Estimated by a model fitted to DFT

We ran ML-estimated HSE06 on the complex formed by a vacancy on the Hf sublattice and substitutional In on the Hf site in monoclinic hafnium dioxide (P2<sub>1</sub>/c) (remark: shallow levels aren't counted) and found that its transition level above valence band (0/-1) is 1.14 eV.